Machine-learning estimates for known or invented materials.

| compound | theory | remark | estimated optical band gap E_g from the Tauc plot [eV] |
|---|---|---|---|
| amorphous Al35Ti34Cu31 oxide | ML-r2SCAN with HSE06's shift | a learned potential made the glass; this method failed a lab check | 3.95 |
| a-ZrO2-La2O3-TiO2 (molar ratio 65.5:21.2:13.3) | ML-r2SCAN with HSE06's shift | a learned potential made the glass; this method failed a lab check | 4.71 |
| a-TeO2-SiO2-Al2O3-MgO (molar ratio 50.8:33.9:5.8:9.5) | ML-r2SCAN with HSE06's shift | a learned potential made the glass; this method failed a lab check | 3.90 |
| a-HfO2-SiO2-Ta2O5 (molar ratio 74.6:17.3:8.1) | ML-r2SCAN with HSE06's shift | a learned potential made the glass; this method failed a lab check | 5.15 |
| a-Al2O3-Ta2O5 (molar ratio 80:20) | ML-r2SCAN with HSE06's shift | a learned potential made the glass; this method failed a lab check | 5.09 |
| a-Al2O3-Y2O3-ZrO2 (molar ratio 59.1:14.8:26.1) | ML-r2SCAN with HSE06's shift | a learned potential made the glass; this method failed a lab check | 5.66 |
| a-Ta2O5-ZrO2 (molar ratio 63.9:36.1) | ML-r2SCAN with HSE06's shift | a learned potential made the glass; this method failed a lab check | 4.70 |
| amorphous Al66Co34 oxynitride with 27% N | ML-r2SCAN with HSE06's shift | a learned potential made the glass; this method failed a lab check | 3.76 |
| a-SnO2-ZnO-B2O3-Ga2O3 (molar ratio 42.8:41.6:8.1:7.5) | ML-r2SCAN with HSE06's shift | a learned potential made the glass; this method failed a lab check | 2.66 |
| a-Se82S11Sb7 | ML-r2SCAN with HSE06's shift | a learned potential made the glass; this method failed a lab check | 1.42 |
| a-SiO2-B2O3-CaO (molar ratio 68.5:12.4:19.1) | ML-r2SCAN with HSE06's shift | a learned potential made the glass; this method failed a lab check | 7.05 |
| amorphous Ti46Al42Zr12 oxide | ML-r2SCAN with HSE06's shift | a learned potential made the glass; this method failed a lab check | 4.22 |
| a-La0.39Al0.35Zr0.26O1.05N0.39 | ML-r2SCAN with HSE06's shift | a learned potential made the glass; this method failed a lab check | 3.71 |
| a-B2O3-GeO2-SiO2 (molar ratio 33.3:50.7:16) | ML-r2SCAN with HSE06's shift | a learned potential made the glass; this method failed a lab check | 6.02 |
| a-Ta2O5-ZrO2-MgO-La2O3 (molar ratio 46.3:32.8:17.9:3) | ML-r2SCAN with HSE06's shift | a learned potential made the glass; this method failed a lab check | 4.80 |
| a-Te84Ir16 | ML-r2SCAN with HSE06's shift | a learned potential made the glass; this method failed a lab check | 0.83 |
| amorphous P39Te61 | ML-r2SCAN with HSE06's shift | a learned potential made the glass; this method failed a lab check | 0.59 |
| a-SiO2-BaO (molar ratio 78:22) | ML-r2SCAN with HSE06's shift | a learned potential made the glass; this method failed a lab check | 6.37 |
| a-GeO2-ZnO-SiO2-In2O3 (molar ratio 55.7:26.8:14.4:3.1) | ML-r2SCAN with HSE06's shift | a learned potential made the glass; this method failed a lab check | 3.83 |
| a-Si0.48Hf0.4B0.12O1.72N0.15 | ML-r2SCAN with HSE06's shift | a learned potential made the glass; this method failed a lab check | 5.30 |
| a-Ta2O5-Nb2O5-Bi2O3 (molar ratio 47:32:21) | ML-r2SCAN with HSE06's shift | a learned potential made the glass; this method failed a lab check | 4.15 |
| amorphous Nb9Se91 | ML-r2SCAN with HSE06's shift | a learned potential made the glass; this method failed a lab check | 1.34 |
| a-Al0.63Si0.23Zr0.14O0.67N0.67 | ML-r2SCAN with HSE06's shift | a learned potential made the glass; this method failed a lab check | 3.91 |
| a-HfO2-P2O5 (molar ratio 88.3:11.7) | ML-r2SCAN with HSE06's shift | a learned potential made the glass; this method failed a lab check | 5.72 |